# Learned estimates of DFT results for real and hypothetical materials

With ML-r2SCANh, we obtain for Br8Gd4H3K (Pmm2) a μ_0M_s of 0.001 T.
Calculations on Pd27Sn25Zr26 (R3) with ML-r2SCAN yield a reflectivity (550 nm) of 50.8 %.